Properties predicted by machine learning for real and hypothetical materials (not first-principles results).

ML-r2SCAN+rVV10 shifted to the HSE06 gap run on Cl5K2Pr (No. 185) finished: double refraction for 589 nm light = 0.0134
ML-r2SCAN run on Ni7GaP2 (I4/mmm) finished: hydrostatic bulk modulus = 206 GPa
ML-r2SCAN+U run on TiH2CP2O6 (No. 12) finished: highest zone-center longitudinal optical phonon frequency = 3151 cm^-1
ML-r2SCAN run on CaO24Ta6Ti4 (No. 148), T = 300 K finished: CV per unit volume = 2.50 MJ/(m³ K)
ML-r2SCAN run on Pd7Ti (No. 139) finished: interband contribution to ε2 at 1.5 eV = 48.0
ML-r2SCAN+U run on Sb7CuF12 (R-3) finished: volume dependence of the magnetic moment, ∂ln m/∂ln V = 0.06
ML-r2SCAN+rVV10 run on AsBi2Sb (No. 166) finished: bandgap calculated with spin–orbit coupling (SOC) = 0.00 eV
ML-r2SCAN+rVV10 run on Br2Cs2I4Pd (No. 139) finished: hole DOS effective mass = 2.16 m0
ML-r2SCAN run on Au2Pt6SnTi3 (No. 63) finished: L* value = 79.5
ML-r2SCAN+rVV10 run on half-Heusler LiZnN(110) grown on kesterite Cu2ZnGeTe4(001) finished: shortest distance across the interface = 1.83 angstrom
ML-r2SCAN + SOC run on CaCs6I14Li4 (No. 15) finished: hole-band spin splitting = 0.00 meV
ML-r2SCAN run on Ga3In2Mg2Sr3Zn2 (No. 65) finished: magnetization M = 0.000 Bohr magnetons per atom